Rough figures, taken from calculations and perturbed at random.

What does approximate r²SCAN give for the E_seg at the most stable site of Fe solute in hcp Co at 500 K? about -0.2 eV.
Going by approximate r²SCAN, the E_seg at the most stable site for O dissolved in Ti at 700 K should be 0.02 eV.
Approximate r²SCAN E_seg at the most stable site for Nb in Pt at 400 K: about -0.18 eV.
Result for S in Au at 600 K, approximate r²SCAN level, E_seg at the most stable site: -0.5 eV.
Turning to Zn dissolved in Ta at 800 K, the approximate r²SCAN E_seg at the most stable site amounts to -0.8 eV.
Note that the approximate r²SCAN E_seg at the most stable site for Fe in Ta at 650 K is about -0.94 eV.
Here the E_seg at the most stable site for Cl dissolved in Mo at 500 K is given by approximate r²SCAN as about -3.0 eV.
Note that the approximate r²SCAN E_seg at the most stable site for Mg dissolved in Ag at 750 K is 0.2 eV.
The approximate r²SCAN data give the E_seg at the most stable site for H dissolved in W at 700 K as -1.43 eV.
Question: For Ge in Ir at 600 K, what is the E_seg at the most stable site in approximate r²SCAN? Answer: -1.31 eV.
Our approximate r²SCAN estimate of the E_seg at the most stable site for F dissolved in Mo at 600 K is -3.04 eV.
With exchange and correlation described by approximate r²SCAN, the E_seg at the most stable site for Ni dissolved in Pt at 400 K is 0.1 eV.
Q: What is the approximate r²SCAN E_seg at the most stable site for Cu dissolved in Al at 600 K? A: about -0.77 eV.
We report the approximate r²SCAN E_seg at the most stable site for Cl dissolved in W at 600 K as about -3.23 eV.
